Estimates, from a fitted model

Each compound, then its ML-estimated mean atomic volume [Å³]
F4H12N3O4Zr | 8.6
LaO6Sr2Ta (#194) | 15.0
Cs2AgBiBr0.62I5.38 | 43
LiSi4Pd3 | 14.7
BF21Sb3Tl3 | 16.5
AgF6PbRb | 17.4
AlFK2O10Si4 | 14.1
Cs2F4Sn | 24
CsP2.85F0.15Se2 (#164) | 30
CeIrPd | 18.6
C10Cl2O10Ru2Sn | 18.8
BH2LiO7Si2 | 9.9
AgCr2NdO8 | 13.8
HgMg2O3 (#166) | 11.6
Ta2Te11Tl4 | 33
As0.8Sb0.2 | 23
FH8O12Si5 | 11.1
DyGdS3 | 22
CsMoF7 | 17.4
Zn0.8Be0.2S | 18.6
YPtGa (Pnma) | 19.4
Lu3MoO7 | 12.6
AsCl2FeO2 | 19.0
AsPtSe | 18.7